ML-r²SCAN predicts that La5Ag2Zn (space group I4/mcm) has a ΔEf of -0.20 eV per atom.

ML-r²SCAN gives SrScPt2In (space group I-4m2) a predicted VBM–CBM gap of 0.00 eV.

ML-DD-RSH-CAM gives Va_N in C12H17NS2 (space group P2_1) (remark: further charges may be stable) a (+1/0) level relative to the valence band maximum of 1.17 eV.

ML-r2SCAN+D3 predicts that glassy Ge4As70Sb13Te13 (remark: a learned potential made the glass) has a formation energy of 0.07 eV per atom.